Properties predicted by machine learning for materials that may not exist.

- Rb2MnZrSn2O6F6 (space group C2/m, No. 12): ML-PBEsol+U (remark: without LO-TO splitting) maximum zone-center phonon frequency (no LO-TO splitting) 798 cm⁻¹